Compound	Space group	Method	Conduction-band effective mass [m_0]
Sn3Se2S	Pnma	ML-r2SCAN+rVV10	0.29